These calculated values have been blurred a little, so none is exact

Compound  Symmetry  System  Method  Remark  Result
HfZrO4  Pc  Al on the Zr site neighboring Ta on the Hf site (Al_Zr–Ta_Hf), modeled as an ordered alloy  approximate HSE  -  binding energy Eb for (Al_Zr-Ta_Hf)^{-2} formed from Al_Zr^{-1} + Ta_Hf^{-1} (positive if bound) 0.46 eV
InP  F-43m  Sb migration by the interstitial mechanism, zinc-blende, charge +1  approximate r²SCAN  -  three-dimensional migration energy 1.35 eV
hexagonal GaN  -  N self-interstitial (N_i)  approximate HSE  -  (+2/+1) level relative to the valence band maximum 0.18 eV
4H-SiC  P63mc  P on the Si site neighboring the C self-interstitial (P_Si–C_i)  approximate HSE  -  (0/-1) level relative to the valence band maximum 1.79 eV
monoclinic HfO2  P21/c  La on Hf's site next to Lu on Hf's site  approximate HSE  the host may rearrange around La_Hf–Lu_Hf(+2); the host may rearrange around La_Hf(+2)  binding energy Eb for Fermi level at the host's own trapped hole's level (positive if bound) 0.78 eV
monoclinic ZrO2  -  Al on the Zr site neighboring a H interstitial defect (Al_Zr–H_i)  approximate HSE  -  binding energy Eb for (Al_Zr-H_i)^{0} formed from Al_Zr^{-1} + H_i^{+1} (positive if bound) 1.08 eV
corundum Al2O3  -  In hopping between interstitial positions, triply positive  approximate HSE  -  three-dimensional migration energy 3.17 eV
h-BN  P63/mmc  Al on the B site neighboring a B vacancy defect (Al_B–Vac_B)  approximate HSE  Al_B–v_B(0) has rearranged away from the named sites; v_B can rearrange into a lower defect  binding energy Eb for neutral pair from neutral constituents (positive if bound) 2.57 eV